Estimated by a model fitted to DFT

Calculations on Sr migration by the vacancy mechanism in In2O3 (Ia-3) (bixbyite, on In's site, paired with a vacancy of In, charge -4) with ML-r2SCAN yield a migration barrier of 2.28 eV. With ML-HSE06, we obtain for Srᵢ migration in GeO₂ (P4₂/mnm, No. 136) (rutile, q = +2) a migration barrier of 0.7 eV. Calculations on Geᵢ migration in GaP (F4̄3m, No. 216) (zinc-blende, q = +4) with ML-r2SCAN yield a migration barrier of 1.87 eV. With ML-r2SCAN, we obtain for Au migration by the interstitial mechanism in BN (F-43m) (zinc-blende, charge +1) a migration barrier of 1.27 eV. With ML-r2SCAN, we obtain for Tiᵢ migration in HfO₂ (P2₁/c, No. 14) (monoclinic, q = 0) a migration barrier of 2.69 eV. Calculations on Snᵢ migration in Y₃Al₅O₁₂ (Ia3̄d, No. 230) (garnet, q = 0) with ML-predicted r2SCAN yield a migration barrier of 0.68 eV. With surrogate HSE06, we obtain for Br migration by the interstitial mechanism in ZnTe (F-43m) (zinc-blende, charge -1) a migration barrier of 0.92 eV. With ML-predicted r2SCAN, we obtain for S migration by the vacancy mechanism in CoSi2 (Fm-3m) (fluorite-type, on Co's site, paired with a vacancy of Co) a migration barrier of 2.99 eV. Calculations on Niᵢ migration in GaSb (F4̄3m, No. 216) (zinc-blende, q = +2) with estimated r2SCAN yield a migration barrier of 0.58 eV. With estimated r2SCAN, we obtain for Moᵢ migration in InP (F4̄3m, No. 216) (zinc-blende, q = +1) a migration barrier of 1.01 eV. With ML-HSE06, we obtain for migration of the Na_Si–V_Si pair in SiC (P6₃mc, No. 186) (4H, q = +1) a migration barrier of 4.97 eV. With estimated r2SCAN, we obtain for migration of the Sn_Ag–V_Ag pair in Ag (Fm3̄m, No. 225) (fcc) a migration barrier of 0.61 eV. With estimated r2SCAN, we obtain for Asᵢ migration in MgO (Fm3̄m, No. 225) (rock-salt, q = 0) a migration barrier of 0.49 eV. With estimated r2SCAN, we obtain for Scᵢ migration in ordered Hf₀.₅Zr₀.₅O₂ (Pc, No. 7) (ordered ferroelectric, q = +3) a migration barrier of 2.23 eV. With ML-r2SCAN, we obtain for migration of the Sn_Ge–V_Ge pair in Ge (Fd3̄m, No. 227) (diamond-cubic, q = 0) a migration barrier of 1.04 eV. Calculations on Te migration by the interstitial mechanism in WSe2 (P63/mmc) (bulk 2H, charge 0) with ML-estimated r2SCAN yield a migration barrier of 1.17 eV.